However they are worded, all statements below give machine-learned estimates of the named method's results, not calculations or measurements. Some random noise has been added.

Surrogate HSE06 binding energy (positive if they attract) (between neutral defects) for Ca_Ge–Al_i in germanium: 2.5 eV.
The stepwise interstitial binding energy that surrogate HSE06 assigns to an interstitial cobalt atom attached to the Sb2V complex in diamond cubic Si (Fd-3m) (remark: all defects neutral) is 3.4 eV.
Applied to In incorporated on the Si sublattice adjacent to a Pt interstitial (In$_{Si}$–Pt$_{i}$) in zinc-blende SiGe (compositionally ordered alloy), surrogate HSE06 gives the pair binding energy (neutral defects, > 0 is attractive) as about 0.96 eV.
Note that the surrogate HSE06 full dissociation energy (cost of separating the cluster into a vacancy and individual dopants, all neutral) for the vacancy-dopant cluster SbC2V in diamond cubic Si (Fd-3m) is 2.8 eV.
With surrogate HSE06, the binding energy (positive if they attract) (between neutral defects) for a Pt interstitial defect neighboring H at a substitutional site in germanium is 3.1 eV.
Density functional theory with surrogate HSE06 puts the binding energy of the complex (positive if bound) for neutral defects for a nearest-neighbor Sc_Si–Ga_Si pair in silicon at about 0.65 eV.
At the surrogate HSE06 level, the complex binding energy (isolated defects minus complex) for neutral pair from neutral constituents for Br on Ge's site next to Nb on Ge's site in diamond-cubic Ge (Fd-3m) is 1.83 eV.
The surrogate HSE06 data give the Eb (energy released on pairing) for neutral defects for the complex formed by a Pd substitutional and an interstitial Ta atom in diamond cubic Si (Fd-3m) as 2.40 eV.
What does surrogate HSE06 give for the binding energy (positive if they attract) (between neutral defects) of a silver–palladium defect pair (Ag_i–Pd_i) in zinc blende Si0.5Ge0.5 (an ordered alloy)? 0.6 eV.
In this work, the total complex binding energy (summed formation energies of the neutral constituents minus that of the neutral cluster) for the vacancy-centred P2N2V cluster in diamond-cubic germanium (Fd-3m) at the surrogate HSE06 level is 6.56 eV.
Based on surrogate HSE06, the binding energy (positive if they attract) (between neutral defects) for As on Ge's site next to Ta on Ge's site in zinc-blende SiGe (F-43m, an ordered alloy) is estimated at 0.45 eV.
The surrogate HSE06 result for the pair binding energy (energy released on pairing) for neutral pair from neutral constituents of Ca replacing Ge complexed with a H interstitial defect in zinc-blende Si$_{0.5}$Ge$_{0.5}$ (ordered alloy) is about 2.36 eV.
With the surrogate HSE06 functional, the E_bind for neutral defects (positive if bound) for Mn on Si's site next to Re on Si's site in diamond cubic Si (Fd-3m) works out to about 2.08 eV.
The short answer is that the surrogate HSE06 full dissociation energy (cost of separating the cluster into a vacancy and individual dopants, all neutral) for a vacant site bordered by one As and three Al in substitutional positions in diamond cubic Si (No. 227) is about 5.2 eV.
The predicted binding energy (positive if they attract) (between neutral defects) for a B–Zr defect pair (B_Ge–Zr_i) in diamond-cubic Ge, using surrogate HSE06, is 1.6 eV.
Using surrogate HSE06, we find that the binding energy (positive if they attract) (between neutral defects) for Mn on Si's site next to interstitial Pt in diamond cubic Si (Fd-3m) is 2.67 eV.
When a vacancy decorated with one In on adjacent substitutional sites in silicon-I after capturing the molybdenum interstitial is treated with surrogate HSE06, the interstitial detachment energy (cost of moving the added interstitial far from the cluster, all species neutral) is 2.2 eV.
